Machine-learning estimates, not calculations

compound, symmetry, case, theory, remark, result
wurtzite ZnO, P63mc, N-on-O substitution adjacent to a single Si atom replacing O, ML-predicted HSE06, -, fixed-charge binding energy for N_O(+1) + Si_O(+2) → N_O–Si_O(+3) 2.99 eV
zinc-blende ZnSe, -, single Ni interstitial and the Zr-on-Zn substitution side by side, ML-predicted HSE06, -, "complex binding energy, Zr_Zn(0) + Ni_i(0) → Zr_Zn–Ni_i(0) 0.34 eV"
ZB GaAs, -, Mn-on-Ga substitution in the first coordination shell of the O-on-As substitution, estimated HSE06, -, energy gain upon Mn_Ga(-1) + O_As(+1) → Mn_Ga–O_As(0) 0.94 eV
diamond, -, interstitial Cu paired with B on the C sublattice at nearest-neighbour distance, estimated HSE06, shallow levels aren't counted, ε(0/-1) − E_V 4.76 eV
BN, F-43m, interstitial Li immediately neighbouring one W atom in place of a host B atom, ML-predicted HSE06, -, pair binding energy (W_B(+2) + Li_i(+1) → W_B–Li_i(+3)) -0.84 eV
bulk 2H-WS2, -, As substituting for S next to substitutional As on the S sublattice, ML-estimated HSE06, -, pair binding energy at total charge -1 0.21 eV
disilicon dinitride oxide, #36, complex formed by carbon substituting for oxygen and a vanadium interstitial defect, ML-HSE06, shallow levels aren't counted, transition level ε(1-/0) measured down from the CBM 2.62 eV
zinc-blende ZnS, -, Sc_Zn–V_Zn pair [-1], ML-r2SCAN, -, rate-limiting migration barrier 1.41 eV
InGaZnO4, P2/m, "Al_In-V_O complex, an ordered alloy", ML-HSE06, -, defect-pair binding energy for Al_In(0) + v_O(+2) → Al_In–v_O(+2) 0.29 eV
MgO, Fm-3m, substitutional C on the Mg site and the Mn_i defect side by side, ML-HSE06, shallow levels aren't counted, thermodynamic charge transition level (+1/0) from the valence band 4.58 eV
monoclinic HfO2, P21/c, B_Hf-N_i pair, estimated HSE06, shallow levels aren't counted, transition level below conduction band (-2/-4) 1.71 eV
zinc-blende CdTe, -, interstitial Br atom in the +1 charge state, ML-estimated r2SCAN, -, migration enthalpy 0.58 eV
low quartz (SiO2), -, Hf_Si-N_i complex, estimated HSE06, -, pair binding energy (Hf_Si(0) + N_i(+1) → Hf_Si–N_i(+1)) 0.46 eV
zinc-blende ZnTe, -, Sb_Zn substitutional defect and the Nb_Zn substitutional defect on neighbouring sites, ML-HSE06, -, "energy lowering upon pairing, Nb_Zn(-1) + Sb_Zn(-1) → Nb_Zn–Sb_Zn(-2) 0.01 eV"
diamond cubic Si, Fd-3m, interstitial Cr next to interstitial Cu, ML-estimated HSE06, -, neutral binding energy 0.66 eV
GeO2, -, "Mo on interstitial sites carrying total charge +1, rutile", estimated r2SCAN, -, diffusion barrier 1.46 eV
rhombohedral LaAlO3, R-3c, Ta_La substitutional defect adjacent to a single Si atom replacing Al, estimated HSE06, -, stabilization energy of the pair in Si_Al(+1) + Ta_La(+2) → Si_Al–Ta_La(+3) -0.02 eV
β-Si3N4, "P63/m, No. 176", "interstitial vanadium diffusion, q=0", ML-predicted HSE06, -, migration barrier 0.71 eV
bixbyite In2O3, Ia-3, nearest-neighbour configuration of one La atom in place of a host In atom and Ca substituting for In, ML-estimated HSE06, -, charge-conserving binding energy for Ca_In(0) + La_In(0) → Ca_In–La_In(0) 0.34 eV
theta-Al2O3, -, nearest-neighbor pair of magnesium replacing an aluminum atom and calcium on the aluminum site, surrogate HSE06, -, charge-neutral pair binding energy 0.71 eV
4H-SiC, P63mc, single Cl atom replacing Si and As on the C sublattice on neighbouring sites, ML-predicted HSE06, shallow levels aren't counted, transition level above valence band (0/-1) 2.58 eV
wurtzite GaN, -, F_N substitutional defect and a single I atom replacing N side by side, surrogate HSE06, -, binding energy at E_F = mid-gap -1.16 eV
cassiterite (SnO2), -, Sn_O-K_i pair, estimated HSE06, shallow levels aren't counted, +7/+5 ionization level above the VBM 0.57 eV
zinc-blende indium phosphide, "F-43m, No. 216", "vanadium diffusing interstitially, 2+ charge state", surrogate HSE06, -, migration barrier 1.39 eV